Properties predicted by machine learning for real and hypothetical materials:

Q: What does ML-r²SCAN+rVV10 with HSE06 band edges give for P-4m2 AlInP2(100) [zincblende (110)] on P212121 As2O5(100)?
A: The band offset VBM(AlInP2) − VBM(As2O5) is 2.88 eV.

Q: What does ML-r²SCAN+rVV10 give for a (110)-oriented surface of Ga7InAs8 (F-43m, #216) (from the bulk band edges)?
A: The IP is 5.09 eV.

Q: What does ML-HSE06 give for WAcN3 (R3c, #161)?
A: The predicted electronic band gap is 1.88 eV.

Q: What does ML-r²SCAN+rVV10 give for a Sc (0001)/Si2N2O (110) (sinoite structure) stack (remark: this method failed a lab check)?
A: The W_sep is 2.95 J/m2.

Task: estimate the ML-r²SCAN result for W2Fr3As8 (Fmmm, #69).
Answer: E_form -0.29 eV/atom

Q: What does ML-r²SCAN give for crystalline W3TiN4 on top of a-HfSiO4 (remark: a learned potential made the glass)?
A: The unrelaxed interfacial separation energy per unit area is 0.93 J/m2.

Task: estimate the ML-r²SCAN result for In4GeO7 (Pmn2_1, #31).
Answer: modulus of rigidity 24.9 GPa

Task: estimate the ML-r²SCAN+rVV10 result for La2Ca9GeN3 (P4/mnc, #128).
Answer: predicted electronic band gap 0.00 eV